Output of a DFT surrogate for real and hypothetical materials (not simulated directly)

We ran ML-DFT-r2SCAN on ordered BeSn0.5Si0.5P2 (#31) and found that its estimated electronic band gap is 1.05 eV. When Yb5GaAg5Sb2Pt2 (#55) is calculated with ML-DFT-r2SCAN, the estimated electronic band gap is 0.00 eV. When AlPrO3 (#15) is calculated with ML-DFT-r2SCAN (remark: 4f levels left out), the estimated electronic band gap is 5.08 eV. When Bi2ScCsSe6 (#19) is calculated with ML-r2SCAN+rVV10, the estimated electronic band gap is 1.22 eV. When La2ScPt3Al4 (P-4m2) is calculated with ML-DFT-r2SCAN, the estimated electronic band gap is 0.00 eV. We ran ML-r2SCAN+rVV10 on Ag2Ni3HfSb2As2 (#36) and found that its estimated electronic band gap is 0.00 eV. When Hf5In2O13 (#2) is calculated with ML-r2SCAN+U, the estimated electronic band gap is 3.67 eV. We ran ML-DFT-r2SCAN on NbInMg2N4 (#31) and found that its estimated electronic band gap is 3.02 eV. When RbNaCdO2 (C2/c) is calculated with ML-DFT-r2SCAN, the estimated electronic band gap is 1.63 eV. We ran ML-DFT-r2SCAN on MgZr5TeRh7W (#139) and found that its estimated electronic band gap is 0.00 eV. We ran ML-DFT-r2SCAN on Cu3Pt2Lu (#160) and found that its estimated electronic band gap is 0.00 eV. We ran ML-r2SCAN+rVV10 on CoAlCrBTe6 (P1) and found that its estimated electronic band gap is 0.00 eV.